Estimated by a model fitted to DFT

{"formula": "ZrO2", "case": "interstitial Ta atoms with charge +3, tetragonal", "xc": "estimated HSE06", "diffusion barrier [eV]": 2.47}